Output of a DFT surrogate for possibly hypothetical materials (not first-principles results):

Task: estimate the ML-DFT-r2SCAN result for titanium digermanide on a β-Ga₂O₃(001) substrate.
Answer: specific interfacial energy -0.57 J/m^2

Task: estimate the ML-DFT-r2SCAN result for Yb₃Si₅ on a SiGe(110) substrate.
Answer: specific interfacial energy 0.68 J/m^2

Q: What does ML-DFT-r2SCAN give for PdIn on a diamond(111) substrate?
A: The specific interfacial energy is 4.13 J/m^2.

Task: estimate the ML-DFT-r2SCAN result for La₂Sb on an aluminum nitride (101̄0) substrate.
Answer: specific interfacial energy 1.28 J/m^2

Task: estimate the ML-DFT-r2SCAN result for CuGa₂ on an InAlAs₂(001) substrate.
Answer: specific interfacial energy 0.61 J/m^2

Q: What does ML-DFT-r2SCAN give for hafnium disilicide on a diamond(111) substrate?
A: The specific interfacial energy is 2.68 J/m^2.

Task: estimate the ML-DFT-r2SCAN result for YC2 on O-terminated diamond(110).
Answer: specific interfacial energy -1.82 J/m^2

Task: estimate the ML-DFT-r2SCAN result for HfSi2 on InAlP2(001).
Answer: specific interfacial energy -0.08 J/m^2

Task: estimate the ML-DFT-r2SCAN result for cobalt distannide on a H-terminated diamond(111) substrate.
Answer: specific interfacial energy -0.55 J/m^2

Q: What does ML-DFT-r2SCAN give for ytterbium on a zinc telluride (001) substrate?
A: The specific interfacial energy is -3.10 J/m^2.

Task: estimate the ML-DFT-r2SCAN result for Ni₃Ge on an indium phosphide (110) substrate.
Answer: specific interfacial energy 0.82 J/m^2

Task: estimate the ML-DFT-r2SCAN result for Zr₂Cu on a 4H-SiC(0001̄) substrate.
Answer: specific interfacial energy 0.82 J/m^2

Task: estimate the ML-DFT-r2SCAN result for Ti₂Cu₃ on an In₂AsP(110) substrate.
Answer: specific interfacial energy -0.38 J/m^2

Q: What does ML-DFT-r2SCAN give for erbium antimonide on an InGaAs₂(110) substrate?
A: The specific interfacial energy is 0.09 J/m^2.

Q: What does ML-DFT-r2SCAN give for ZrRh₃ on a F-terminated diamond(001) substrate?
A: The specific interfacial energy is -2.05 J/m^2.

Q: What does ML-DFT-r2SCAN give for TaIr on a 3C-SiC(001) substrate?
A: The specific interfacial energy is 1.68 J/m^2.

Task: estimate the ML-DFT-r2SCAN result for Ni5Ga3 on 4H-SiC(000-1).
Answer: specific interfacial energy 1.41 J/m^2

Q: What does ML-DFT-r2SCAN give for GdSi on GaAs(001)?
A: The specific interfacial energy is -0.59 J/m^2.

Task: estimate the ML-DFT-r2SCAN result for Hf5Ga3 on InAlAs2(110).
Answer: specific interfacial energy 0.20 J/m^2

Q: What does ML-DFT-r2SCAN give for calcium on a c-BN(110) substrate?
A: The specific interfacial energy is 2.40 J/m^2.

Task: estimate the ML-DFT-r2SCAN result for ScPt on an AlGaN₂(0001̄) substrate.
Answer: specific interfacial energy 0.61 J/m^2

Task: estimate the ML-DFT-r2SCAN result for Ta₂Ni on a silicon(111) substrate, with Be segregated at the interface.
Answer: specific interfacial energy 0.22 J/m^2

Task: estimate the ML-DFT-r2SCAN result for NbPt2 on AlN(000-1).
Answer: specific interfacial energy 2.37 J/m^2

Task: estimate the ML-DFT-r2SCAN result for RhGe on AlAs(110).
Answer: specific interfacial energy 0.92 J/m^2